Approximate values from a learned model.

We ran ML-r²SCAN on Cd4Ga4B2Se9S2 in P-1 and found that its static dielectric constant is 9.6.
When rhombohedral PtCa3NaO6 in R-3c is calculated with ML-r²SCAN, the estimated VBM–CBM gap is 0.00 eV.
When orthorhombic Mg4Nb4Si6Ru3 in Amm2 is calculated with ML-r²SCAN, the compression modulus is 153 GPa.
When a neutral Zn vacancy in Sr2Zn3O5 in Immm (Zn-rich) is calculated with ML-r2SCAN+U, the defect formation enthalpy ΔH_f is 3.87 eV.
We ran ML-r2SCAN+rVV10 on amorphous (SiO2)0.837(La2O3)0.122(Al2O3)0.041 (remark: a learned potential made the glass) and found that its formation energy per atom is -3.16 eV atom⁻¹.
When the ZnSiO3(100)/rhombohedral Al2O3(0001) heterojunction is calculated with ML-r2SCAN+rVV10 with HSE06 band edges, the E_v(ZnSiO3) - E_v(Al2O3) is -0.38 eV.
When monoclinic Mn2PdF10 in C2 is calculated with ML-HSE06, the optical dielectric constant is 3.32.
When the junction between SrZrO3 and BiYO3, pseudomorphic on SrTiO3(001) is calculated with an ML model of a dielectric-dependent hybrid + SOC (remark: this method failed a lab check), the E_c(BiYO3) - E_c(SrZrO3) is -0.76 eV.
When amorphous Ta52La35Ni13 oxide is calculated with ML-r2SCAN+rVV10 (remark: a learned potential made the glass), the modulus of elasticity in tension is 88 GPa.
When a neutral O-site vacancy in orthorhombic ZrSm2SnO7 in Imma (O-rich chemical potentials) is calculated with ML-r²SCAN, the defect formation enthalpy ΔH_f is 4.58 eV.
We ran ML-r2SCAN+rVV10 with HSE06 band edges on the RbLuSe2(11-20)/SnO2(101) heterojunction, fit 2 and found that its E_v(RbLuSe2) - E_v(SnO2) is 2.42 eV.
When orthorhombic Dy4CaSrSe8 in Pmc2_1 is calculated with ML-PBE0, the static dielectric constant is 16.6.
When Ba2CaAl3Zn5 in P3m1 is calculated with ML-r²SCAN, the plasma energy ħω_p is 3.54 eV.
When monoclinic VLiSe2 in C2/m is calculated with ML-r²SCAN, the estimated VBM–CBM gap is 0.09 eV.
We ran ML-r²SCAN on the (210) surface of Li2AuP in F-43m and found that its specific surface energy is 0.52 J/m^2.
We ran ML-r2SCAN+rVV10 with HSE06 band edges on LaOBr(001) covered by CuAu(101) and found that its E_c − E_F at the interface is 1.77 eV.
When BaSnO2 in C2/c is calculated with ML-r2SCAN+rVV10 (remark: without LO-TO splitting), the highest optical phonon frequency at Γ is 582 cm^-1.
We ran ML-r²SCAN on a dilute Co solute in Ti in P6/mmm and found that its heat of solution ΔH_sol from the pure element is 0.57 eV.
When Se on Ge's site in GeSe2 in P21/c is calculated with ML-DD-RSH-CAM (remark: further charges may be stable), the acceptor ionization energy (0/−) is 2.24 eV.
We ran ML-r2SCAN and r2SCAN+rVV10 on tetragonal cadmium indium selenide (CdIn2Se4) in I-42d and found that its static dielectric constant is 10.4.
When tetragonal V2MgRb2O7 in P-42_1m is calculated with ML-r2SCAN+U, the effective hole mass is 8.8 m₀.
When Pd(111) on Y2SiO5(−111) (X2 oxyorthosilicate structure) is calculated with ML-r2SCAN+rVV10 with HSE06 band edges, the E_c − E_F at the interface is 3.69 eV.
We ran ML-r²SCAN on tetragonal Al3AgAs2Se2(2 1 3) in I4/mmm and found that its IP is 5.44 eV.
When orthorhombic ZnAu3Y2 in Fmmm is calculated with ML-r²SCAN, the plasma energy ħω_p is 4.85 eV.
When BaMg2P2(10-11) with a TiGe2(010) overlayer is calculated with ML-r2SCAN+rVV10 (remark: this method failed a lab check), the W_sep is 0.78 J/m^2.
When tetragonal CuHf3N3(1 1 1) in P4/mmm is calculated with ML-r²SCAN, the workfunction is 2.96 eV.
We ran ML-r2SCAN+U on triclinic CuCoZnLaF10 in P-1 (remark: without LO-TO splitting) and found that its highest optical phonon frequency at Γ is 568 cm^-1.
When trigonal CaNa2CsOF3(10-12) in P-3m1 is calculated with ML-r2SCAN+rVV10, the specific surface energy is 0.49 J/m^2.
We ran ML-r2SCAN+rVV10 on amorphous In18Sb38Se44 (at.%) (remark: a learned potential made the glass) and found that its formation energy per atom is -0.23 eV atom⁻¹.
When orthorhombic Tb2SrS4(1 0 1) in Pnma is calculated with ML-r²SCAN (remark: 4f levels left out), the IP is 5.70 eV.
When tetragonal DyGdH2O2 in P4/nmm is calculated with ML-r²SCAN, the G is 76 GPa.
We ran ML-r2SCAN+rVV10 on HgIn(01-12) with a hexagonal Si3N4(10-10) overlayer (remark: this method failed a lab check) and found that its W_sep is 1.78 J/m^2.